Surrogate-model predictions (not simulated directly).

When lead manganese vanadium oxide (Pb3Mn5V2O16) (space group #164) is calculated with ML-r2SCAN+U, the hole effective mass mp* is 3.6 mₑ.
We ran ML-r2SCAN+rVV10 on CsK3Li4Tl4Br12 (space group I-4m2) and found that its hole effective mass mp* is 1.32 mₑ.